Surrogate-model predictions

zinc-blende Si₀.₅Ge₀.₅, Pt-B pair (PtGe–BSi), an ordered alloy by ML-estimated HSE06 (remark: shallow levels aren't counted) → double acceptor level (−1/−2) above E_v 1.07 eV
bixbyite indium oxide, Si-F pair (SiO–FO) by ML-estimated HSE06 (remark: shallow levels aren't counted) → donor level (+1/0) above E_v 2.09 eV